Approximate values from a learned model for possibly hypothetical materials:

Task: estimate the ML-r2SCAN+rVV10 with HSE06 band edges result for AgAlSe2(101) covered by Cu3Al(001) (remark: this method failed a lab check).
Answer: φ_Bn 0.9 eV